monolayer GaTe on Re(0001) by ML-r2SCAN+rVV10 => unrelaxed W_sep 1.2 J m⁻²
monolayer PbI2 on Nb(110) by ML-r2SCAN+rVV10 => unrelaxed W_sep 2.3 J m⁻²
1L-TiS3/TaSe2 interface by ML-r2SCAN+rVV10 => unrelaxed W_sep 0.3 J m⁻²
1L-WSi2N4/Cu(111) interface by ML-r2SCAN+rVV10 => unrelaxed W_sep 0.4 J m⁻²
monolayer Bi2Se3 on Ru(0001) by ML-r2SCAN+rVV10 => unrelaxed W_sep 2.1 J m⁻²
1L-BiOBr/1T-TaSe2 interface by ML-r2SCAN+rVV10 => unrelaxed W_sep 0.2 J m⁻²
1L-HfS2/NiTe2 interface by ML-r2SCAN+rVV10 => unrelaxed W_sep 0.3 J m⁻²
1L-BiOCl/TiS2 interface by ML-r2SCAN+rVV10 => unrelaxed W_sep 0.2 J m⁻²